Within ML-r2SCAN, the dilute limit of Ga doping in Sn (space group Fm-3m) is found to have a solution energy E_sol (elemental solute reference) of 0.36 eV.
Within an ML model of a dielectric-dependent hybrid with spin–orbit coupling, the NaNbO3/KTaO3 heterojunction on BiAl0.25Sc0.75O3(001) (remark: this method failed a lab check) is found to have an electron barrier from NaNbO3 into KTaO3 of 0.30 eV.